Estimated by a model fitted to DFT

With estimated r²SCAN, we obtain for B interstitial migration in polar orthorhombic HfO₂ (q=+1) a migration barrier of 1.18 eV.